Values estimated by a neural network:

face-centered cubic gold, Rh as a dilute alloying solute by ML-r²SCAN => solution energy E_sol (elemental solute reference) 0.53 eV
In2HgBi4Te3Se7 (P63mc) by ML-HSE06 => ε∞ 13.5